Estimates, from a fitted model

For each compound: ML-estimated Debye temperature [K]; ML-estimated atomic volume [Å³]; ML-estimated highest optical phonon frequency [wavenumbers]; ML-estimated rigidity modulus [GPa]
Mg3Pr0.8Al1.2Si3O12 | 699 10.52 1100 79
C2MoTi | 827 10.17 710 210
NSn2W3 | 290 16.02 520 90
BiCaNa | 214 31.0 200 19
Ca0.8Sr0.2VAgO4 | 347 14.06 870 29
C3P2 | 404 14.31 1500 25
CaCu2GeSe4 | 239 23.0 290 21
Nb0.81V0.19 | 274 17.31 240 38
In2P4TcYb5 | 227 21.8 320 40
Cu3Y2 | 244 19.30 190 22
Ni3Br2 | 208 18.20 290 20
In0.1Mo0.9 | 382 15.98 280 100
CoRh3Sm6V7Zn6 | 236 18.22 280 32
Ag21Rb9Rh4Sn3Te | 145 25.9 220 14
Ta0.4Nb0.6PbSe2 | 156 23.9 270 22
IrSm3 | 160 27.6 140 18
Cu4AlP | 332 12.81 370 52
Mn5Ag4P4 | 284 16.17 330 40
K2S4Pt3 | 143 23.6 380 9
Ba0.04Sr0.96HAs | 262 22.0 1700 24
W0.02Pt0.98 | 233 15.09 190 63
SrSc5 | 277 28.8 220 22
Mo0.04W0.96 | 388 15.76 240 160
NbTaV | 274 16.82 320 49
AsCoRuV | 312 12.95 280 62
CeN2 | 445 12.97 870 80
cubic ScTb [Pm-3m, No. 221] | 217 28.2 170 25
cubic Ce0.9Sm0.1O1.85 [Fm-3m, No. 225] | 445 13.63 520 79
Cl2Te | 148 29.7 310 8
rhombohedral FeSiTe3 [R-3, No. 148] | 192 26.8 490 18
Bi2FePt | 174 21.4 190 32
CrLaO6Te | 435 13.24 720 60